ML estimates for possibly hypothetical materials (not simulated directly)

| formula | symmetry | functional | mean sound velocity vm [km s⁻¹] |
|---|---|---|---|
| Sr2BiGa2 | C2/m | ML-r2SCAN meta-GGA | 2.20 |
| Sr2Ag2In | Immm | ML-r2SCAN meta-GGA | 1.94 |
| Mg6Ir2Zn | P-3m1 | ML-r2SCAN meta-GGA | 2.42 |
| La2YIn3Te6 | C2/m | ML-r²SCAN+rVV10 | 2.01 |
| Mn4Ir2As3 | Amm2 | ML-r2SCAN meta-GGA | 2.49 |
| LaAgGaTaO6 | P21 | ML-r2SCAN meta-GGA | 3.36 |
| ThC2 (thorium dicarbide) | I4/mmm | ML-r2SCAN meta-GGA | 2.91 |
| Y2OTe2 | Pnma | ML-r2SCAN meta-GGA | 2.34 |
| YNbSi | P4/nmm | ML-r2SCAN meta-GGA | 3.45 |
| MnNi6Ga5 | Cmmm | ML-r2SCAN meta-GGA | 2.79 |
| Y5Pt2O12 | C2/m | ML-r2SCAN meta-GGA | 3.55 |
| TiCu2HgAu2 | P3m1 | ML-r2SCAN meta-GGA | 1.73 |
| ordered Sr0.5Ca0.5Bi2Rh | P2/m | ML-r²SCAN+rVV10 | 1.73 |
| CaYNi2Ga4 | Amm2 | ML-r2SCAN meta-GGA | 3.02 |
| BaAl2Bi2O | P4/mmm | ML-r²SCAN+rVV10 | 2.22 |
| NdCoSn3 | I4mm | ML-r2SCAN meta-GGA | 2.25 |
| SrNb2O4 | Pbcm | ML-r2SCAN meta-GGA | 4.02 |
| PrRu2B2Te | I4/mmm | ML-r2SCAN meta-GGA | 2.89 |
| Ca3ZnMnO6 | R-3c | ML-r²SCAN+U | 4.53 |
| MnGe2S4 | R-3m | ML-r²SCAN+rVV10 | 2.81 |
| Mg2MnPd3 | C2/m | ML-r2SCAN meta-GGA | 2.79 |
| TaV3Te8 | P-6m2 | ML-r²SCAN+rVV10 | 1.83 |
| SrCa2N2 | P-3m1 | ML-r²SCAN+rVV10 | 3.32 |
| Ca2IrPdN | P4/mmm | ML-r²SCAN+rVV10 | 2.74 |